Surrogate-model predictions

cadmium(II) telluride (CdTe), N diffusing interstitially, singly negative / ML-HSE06 / migration barrier: 1.16 eV
ZrO2 (P21/c), Pd migration by the interstitial mechanism, monoclinic, charge +3 / surrogate r²SCAN / migration barrier: 3.27 eV
La2O3 (P-3m1), Cl migration by the interstitial mechanism, hexagonal, charge +1 / surrogate HSE06 / migration barrier: 1.3 eV
rhombohedral yttrium oxide fluoride (R-3m, #166), vanadium diffusing interstitially, net charge 0 / ML-estimated r²SCAN / migration barrier: 1.78 eV
zinc-blende ZnS (F-43m, #216), Zn-vacancy-assisted migration of Zn-site Ti, net charge 0 / surrogate r²SCAN / migration barrier: 1.6 eV
gallium mononitride (GaN), S diffusing interstitially, doubly negative / surrogate HSE06 / migration barrier: 1.35 eV
corundum aluminum(III) oxide (R-3c, #167), Al-vacancy-assisted migration of Al-site Sr, net charge -4 / ML-estimated r²SCAN / migration barrier: 2.85 eV
aluminium nitride (AlN), Pd diffusing interstitially, doubly positive / ML-HSE06 / migration barrier: 1.55 eV
ordered zinc-blende InGaAs2 (P-4m2, #115), Pd diffusing interstitially, doubly positive / ML-estimated r²SCAN / migration barrier: 0.48 eV
fluorite-type calcium difluoride (Fm-3m, #225), Co diffusing interstitially, triply positive / surrogate HSE06 / migration barrier: 2.43 eV
anatase titanium(IV) oxide (I41/amd, #141), O-vacancy-assisted migration of O-site P, singly positive / surrogate r²SCAN / migration barrier: 2.1 eV
4H-carborundum (P63mc, #186), Ti diffusing interstitially, net charge +4 / ML-r²SCAN / migration barrier: 2.43 eV
bulk 2H-moly disulfide (P63/mmc, #194), Pt diffusing interstitially, doubly positive / surrogate HSE06 / migration barrier: 1.21 eV
YF3 (Pnma), Cr migration by the interstitial mechanism, orthorhombic, charge +3 / surrogate r²SCAN / migration barrier: 1.91 eV
polar orthorhombic hafnium(IV) oxide (Pca21, #29), Re diffusing interstitially, net charge 0 / estimated HSE06 / migration barrier: 2.11 eV
β-trisilicon tetranitride (P63/m, #176), Al diffusing interstitially, singly negative / ML-predicted r²SCAN / migration barrier: 0.52 eV